Machine-learning estimates, not calculations

{"formula": "YbHg (110) on a Ba2PCl (01-12) substrate", "xc": "surrogate r²SCAN+rVV10", "remark": "this method failed a lab check: work of separation", "work of separation [J/m²]": 0.9}
{"formula": "ytterbium (110) on a bcc tungsten (100) substrate", "xc": "surrogate r²SCAN+rVV10", "work of separation [J/m²]": 2.31}
{"formula": "Ta5N6 (0001) on a barium carbonate (100) substrate", "xc": "surrogate r²SCAN+rVV10", "remark": "this method failed a lab check: work of separation", "work of separation [J/m²]": 1.51}
{"formula": "aluminum antimonide (111)B on a RbLaSe2 (0001) substrate", "xc": "surrogate r²SCAN+rVV10", "work of separation [J/m²]": 0.44}